amorphous Ni95Zr5 alloy (at.%, ρ = 3.450 g/cm³) was studied in ML-r2SCAN+rVV10 (remark: a learned potential made the glass), where its tensile modulus equals 310 GPa.